These calculated values have been blurred a little, so none is exact

crystal & space group & system & method & remark & result \\
\hline
cubic ZnS & - & Na$_\text{Zn}$–V$_\text{S}$ complex & approximate HSE06 & - & binding energy for E$_{F}$ = E$_{v}$ + E$_{g}$/2 (positive if bound) 1.14 eV \\
cubic Sc$_{2}$O$_{3}$ & Ia-3 & Mg$_\text{Sc}$–Zr$_\text{Sc}$ complex & approximate HSE06 & - & binding energy for Mg$_\text{Sc}^{0}$ + Zr$_\text{Sc}^{+}$ ⇌ (Mg$_\text{Sc}$–Zr$_\text{Sc}$)$^{+}$ (positive if bound) 0.1 eV \\
InGaZnO$_{4}$ & P2/m & Li$_\text{Zn}$–V$_\text{In}$ complex, alloy in an ordered configuration & approximate HSE06 & Li_Zn–v_In(-4) may not be converged; Li_Zn–v_In can rearrange into a lower defect & E$_{CBM}$ - E(3-/4-) 0.52 eV \\
theta-Al$_{2}$O$_{3}$ & C2/m & Mg$_\text{Al}$–Mg$_\text{Al}$ complex & approximate HSE06 & - & binding energy for Mg$_\text{Al}^{0}$ + Mg$_\text{Al}^{+}$ ⇌ (Mg$_\text{Al}$–Mg$_\text{Al}$)$^{+}$ (positive if bound) 0.59 eV \\
m-ZrO$_{2}$ & - & F$_\text{O}$–V$_\text{O}$ complex & approximate HSE06 & - & binding energy for F$_\text{O}^{+}$ + V$_\text{O}^{2+}$ ⇌ (F$_\text{O}$–V$_\text{O}$)$^{3+}$ (positive if bound) -0.34 eV \\
m-HfO$_{2}$ & - & Ba$_\text{Hf}$–Li$_\text{i}$ complex & approximate HSE06 & the host may rearrange around Ba_Hf–Li_i(+1); the host may rearrange around Ba_Hf(0) & binding energy for Ba$_\text{Hf}^{0}$ + Li$_\text{i}^{+}$ ⇌ (Ba$_\text{Hf}$–Li$_\text{i}$)$^{+}$ (positive if bound) -0.14 eV \\
cubic In$_{2}$O$_{3}$ & - & F$_\text{O}$–V$_\text{In}$ complex & approximate HSE06 & - & binding energy for neutral pair from neutral constituents (positive if bound) 1.53 eV \\
wurtzite GaN & - & C$_\text{N}$–F$_\text{i}$ complex & approximate HSE06 & C_N–F_i can rearrange into a lower defect & E$_{CBM}$ - E(0/2-) 1.61 eV \\